Learned estimates of DFT results for known or invented materials

compound  symmetry  case  theory  enthalpy of solution from the pure element [eV]
W  Im-3m  dilute Ti solute  ML-r2SCAN meta-GGA  -0.75
face-centered cubic platinum  -  dilute-limit Si incorporation  ML-r2SCAN meta-GGA  -1.40